Sr14V2Te7O12 (I41/amd, #141)
functional: ML-r²SCAN+rVV10
Poisson ratio: 0.270

Hf3Mn4Cu2O12 (P1, #1), T = 300 K
functional: ML-r²SCAN+U
κ_ph with boundary scattering for 100 nm grains: 2.22 W/m·K

BaY3HfN5 (Immm)
functional: ML-r2SCAN
mean atomic volume: 15.6 Å^3/atom

potassium bismuthate (P31c, #159)
functional: ML-r²SCAN shifted to the HSE06 gap
ordinary index n_o at 589 nm (E ⊥ c): 2.15

Sc5YRh6 (Cmmm, #65)
functional: ML-r2SCAN
total DOS at the Fermi energy: 0.325 per eV per atom

cubic CaO(100) covered by tetragonal BiOBr(001)
functional: ML-r²SCAN+rVV10
interface dipole: 0.37 eV

Ca2CrTaO6 (Fm-3m, #225)
functional: ML-r²SCAN+U
energy of the next same-spin conduction band above the lowest conduction band: 0.38 eV

Rb5H3Cl2 (C2/m, #12)
functional: ML-r²SCAN+rVV10 shifted to the HSE06 gap
energy at which direct absorption first reaches 10 per micrometre: 4.93 eV